## In₀.₇₅Al₀.₂₅P/aluminum antimonide, strained to In₀.₆₂₅Ga₀.₃₇₅Sb (001)
ML-HSE06 with spin–orbit coupling results
remark: this method failed a lab check
conduction band discontinuity ΔEc (positive if higher in AlSb): 0.85 eV

## scandium iron cobalt silicide (ScFe₇Co₁₆Si₈) (space group Cm, no. 8)
ML-r²SCAN results
modulus of rigidity (G): 113 GPa

## orthorhombic Ag₂GeS₃(010) deposited on hexagonal boron nitride (0001)
ML-r2SCAN+rVV10 results
remark: this method failed a lab check
ideal work of separation (W_sep): 0.25 J m⁻²

## CaNiBN (space group P-6m2, no. 187)
ML-r2SCAN+rVV10 results
predicted VBM–CBM gap: 0.00 eV

## yttrium scandium telluride (YScTe₃) (space group C2/m, no. 12)
ML-r2SCAN+rVV10 results
predicted VBM–CBM gap: 0.46 eV

## Ti2Cr10Ge3C (space group P-31m), (2-1-12) surface
ML-RPBE results
H adsorption energy (RPBE): -0.89 eV

## titanium indium ruthenium oxide (Ti₂InRu₂O₇) (space group C2/c, no. 15)
ML-r²SCAN results
bulk modulus B: 135 GPa

## NdZrCrB6 (space group Pbam), (100) surface
ML-r²SCAN results
work function φ: 3.84 eV